Os (0001) in contact with rock salt-type LiF (001) by ML-r²SCAN+rVV10 with HSE06 band edges -> Φ_Bn 6.63 eV
Ag(001) on SiC(11−20) (4H structure) by ML-r²SCAN+rVV10 with HSE06 band edges -> Φ_Bn 1.52 eV
Ta (110) in contact with cubic perovskite-type KMgF₃ (110) by ML-r²SCAN+rVV10 with HSE06 band edges -> Φ_Bn 2.87 eV
Ni (001) in contact with wurtzite-type BeO (101̄0) by ML-r²SCAN+rVV10 with HSE06 band edges -> Φ_Bn 5.31 eV
Ca (001) in contact with rutile-type MgF₂ (100) by ML-r²SCAN+rVV10 with HSE06 band edges -> Φ_Bn 1.36 eV
Co (0001) in contact with fluorite-type ThO₂ (110) by ML-r²SCAN+rVV10 with HSE06 band edges -> Φ_Bn 2.95 eV
Pt₃Sn (111) in contact with ZrO₂ (100) (polar orthorhombic hafnia type) by ML-r²SCAN+rVV10 with HSE06 band edges -> Φ_Bn 1.85 eV
Pd (001) in contact with rock salt-type NaCl (110) by ML-r²SCAN+rVV10 with HSE06 band edges -> Φ_Bn 2.86 eV